Approximate values from a learned model for known or invented materials (not simulated directly).

compound; space group; case; method; remark; result
crystalline YC on a-HfO2; -; -; ML-r²SCAN; "a learned potential made the glass; this method failed a lab check"; effective work function 3.40 eV
Th2GaZnGe2; Pmm2; neutral Zn vacancy, zinc chemical potential at its upper limit; ML-r²SCAN+rVV10; -; formation energy 1.02 eV
non-crystalline Zn0.54Ga0.25Al0.21Ox; -; -; ML-r²SCAN+rVV10; a learned potential made the glass; density 4.83 g/cm³
Ba0.5Sr0.5TiO3/AgTa0.5Nb0.5O3 heterojunction grown on NaNbO3(001); -; -; an ML model of a dielectric-dependent hybrid+SOC; this method failed a lab check; electron barrier from the first layer into the second -0.23 eV
HfSe3(001) on top of rhombohedral BaTiO3(11-20); -; -; ML-r²SCAN+rVV10; this method failed a lab check; work of separation 0.34 J/m²
RbKGa2F8; I-4; (110) face; ML-r²SCAN; -; surface energy 0.33 J/m²
Y(0001) coating on TiO2-terminated SrTiO3(001); -; -; ML-r²SCAN+rVV10 with HSE06 band edges; -; electron barrier -0.06 eV
Ba6Zn3InSb3O19; P1; -; ML-r²SCAN; -; estimated band gap 0.41 eV